Li3PO4 (110)–CuPd (110) interface
functional: ML-r2SCAN+rVV10 with HSE06 band edges
electron barrier height: 4.96 eV

AlAu on amorphous Al2O3
functional: ML-DFT (r2SCAN)
remark: a learned potential made the glass
W_sep (unrelaxed): 1.61 J/m²